Estimates from a network trained on simulations for real and hypothetical materials (not first-principles results):

ML-r²SCAN+U run on AlFe5P4Rh4O28 (P-6c2) finished: D(E_F) = 0.190 per eV per atom